All values below are estimates from a machine-learned model of what the named method would give, not calculations or measurements. Some random noise has been added.

If ML-predicted r2SCAN is used for Ni(001) bonded to rutile-type TiO2(110) with 3.9e14 atoms/cm² of C in between (remark: not checked against measurements), the resulting relaxed work of separation is about 1.0 J/m².
The interfacial dopant segregation energy obtained with ML-predicted r2SCAN for the HfRh/Si(001) heterointerface hosting a single P atom replacing Si (remark: an idealized interface) is -1.1 eV.
Checked the ML-predicted HSE06 neutral-interstitial binding energy for a cluster of two Te substituted next to a vacancy in silicon with interstitial Co attached and got 2.9 eV.
In the ML-predicted r2SCAN+rVV10 description of Nb(110) on Ti-ended Ti5Si3(0001) (Mn5Si3 structure) with F at a coverage of 0.22 ML trapped beneath the film (remark: this method has passed no lab check, and failed one on pairs that react), the film-substrate work of separation (including relaxation, with the impurity remaining on the surface where it is more stable) is about 2.5 J/m2.
ML-predicted HSE06 | one Be atom in place of a host Ge atom and the Cl-on-Ge substitution on neighbouring sites in germanium | defect-pair binding energy (all species neutral, positive for attraction) | about 1.81 eV
The ML-predicted r2SCAN number for the dopant segregation energy (positive if the dopant prefers the semiconductor interior to every interface site) of H at an interstitial site placed at the NiGe-on-Si(001) interface (remark: an idealized interface) is about -1.0 eV.
We report the ML-predicted r2SCAN+rVV10 relaxed film-substrate work of separation for an interface holding S at 0.88 monolayer coverage between Au(001) and rhombohedral trifluoride-type AlF3(01-12) (remark: this method failed a lab check: a work of adhesion's change between two substrates) as 0.46 J/m2.
Density functional theory with ML-predicted r2SCAN puts the best-site segregation energy (interface minus semiconductor interior) for one Zr atom in an interstitial position where Mo3Ge meets Si(001) (remark: an idealized interface) at about -3.6 eV.
Question: For the 1NN complex of substitutional Be on the Si site with the S_i defect in SiGe, what is the defect binding energy (pair and separate parts all uncharged, positive means bound) in ML-predicted HSE06? Answer: 1.42 eV.
Here the segregation energy per atom (most stable interface position minus a position inside the semiconductor) for one Zn atom in place of a host Si atom sitting between the FeCo2Si film and the Si(110) surface (remark: an idealized interface) is given by ML-predicted r2SCAN as about -1.8 eV.
As for Os(0001) bonded to ReB2(11-20) (rhenium diboride structure) with 4.0 atoms/nm² of C in between (remark: this method has passed no lab check, and failed one on pairs that react), the work of separation (relaxed, with the impurity staying on whichever surface gives the lower energy) with ML-predicted r2SCAN+rVV10 comes out at 4.9 J/m².
Estimated binding energy (separated minus paired, all defects neutral) for the Cd-on-Ge substitution next to substitutional Au on the Si site in SiGe (F-43m) (ML-predicted HSE06): 0.9 eV.
This section concerns the nearest-neighbour pair of one Ag atom in an interstitial position and Zn substituting for Ti in rutile TiO2, whose pairing energy (isolated neutral defects minus neutral pair, positive if bound) in ML-predicted HSE06 is 3.4 eV.
At the ML-predicted HSE06 level, the complex binding energy (sum of the two neutral formation energies minus that of the neutral pair) for substitutional As on the O site and substitutional Cu on the Ce site in adjacent positions in the fluorite CeO2 lattice is 3.8 eV.
